Crystal; Functional; Remark; Electron barrier [eV]
ErZn12/AlGaN2(000-1) interface; ML-r2SCAN with HSE06 band edges; "this method failed a lab check; 4f levels left out"; 2.23
Ca2In/H-terminated diamond(001) interface; ML-r2SCAN with HSE06 band edges; this method failed a lab check; 3.64
RuB2/Si(001) interface, with interfacial Zr; ML-r2SCAN with HSE06 band edges; this method failed a lab check; 0.43
TiAl3/α-Ga2O3(0001) interface; ML-r2SCAN with HSE06 band edges; this method failed a lab check; -0.08
TaPt3/3C-SiC(001) interface; ML-r2SCAN with HSE06 band edges; this method failed a lab check; 0.76
AuPb2 on AlN(0001); ML-r2SCAN with HSE06 band edges; this method failed a lab check; 2.11
Y2In/InP(001) interface; ML-r2SCAN with HSE06 band edges; this method failed a lab check; 0.02
PdSn4/AlGaN2(10-10) interface; ML-r2SCAN with HSE06 band edges; this method failed a lab check; 1.90
AuIn2 on GaN(10-10); ML-r2SCAN with HSE06 band edges; this method failed a lab check; 1.14
Pt2Si/GaN(10-10) interface; ML-r2SCAN with HSE06 band edges; this method failed a lab check; 0.77
Ti2AlN on AlAs(001); ML-r2SCAN with HSE06 band edges; this method failed a lab check; 0.71
RhO2/Si(111) interface; ML-r2SCAN with HSE06 band edges; this method failed a lab check; 0.54
LaCu2/InGaAs2(110) interface; ML-r2SCAN with HSE06 band edges; this method failed a lab check; -0.17
ErAu on 4H-SiC(000-1); ML-r2SCAN with HSE06 band edges; "this method failed a lab check; 4f levels left out"; 1.83
YIr2/H-terminated diamond(001) interface; ML-r2SCAN with HSE06 band edges; this method failed a lab check; 3.43
TaSi2/ZnO(10-10) interface; ML-r2SCAN with HSE06 band edges; this method failed a lab check; -0.16
HfCo on O-terminated diamond(001); ML-r2SCAN with HSE06 band edges; this method failed a lab check; 3.27
Mg2Y/ZnO(000-1) interface; ML-r2SCAN with HSE06 band edges; this method failed a lab check; -0.14
TiAl2 on Cd2SeTe(110); ML-r2SCAN with HSE06 band edges; this method failed a lab check; -0.27
Hf/6H-SiC(000-1) interface; ML-r2SCAN with HSE06 band edges; this method failed a lab check; 0.49
TaRh3/AlGaSb2(001) interface; ML-r2SCAN with HSE06 band edges; this method failed a lab check; 0.59
Er5Si3/AlN(000-1) interface; ML-r2SCAN with HSE06 band edges; "this method failed a lab check; 4f levels left out"; 2.43
FeNi3/Si(111) interface, with interfacial H; ML-r2SCAN with HSE06 band edges; this method failed a lab check; 0.60
Zr5Ge3/InAs(001) interface; ML-r2SCAN with HSE06 band edges; this method failed a lab check; -0.37